{"compound": "AlSb(001) contacted by NbZn3", "method": "ML-r2SCAN with HSE06 band edges", "remark": "this method failed a lab check", "n-type barrier height [eV]": 1.04}
{"compound": "ZrNa2Sb2(0 1 0) surface", "space_group": "No. 72", "method": "ML-DFT (r2SCAN)", "ionization energy [eV]": 3.72}
{"compound": "body-centered cubic columbium", "system": "Ag at infinite dilution", "method": "ML-DFT (r2SCAN)", "solution enthalpy referenced to the pure solute element [eV]": 0.70}
{"compound": "amorphous Ga78Ta22 oxide", "method": "ML-DFT (r2SCAN)", "remark": "a learned potential made the glass", "ε(0)": 12.4}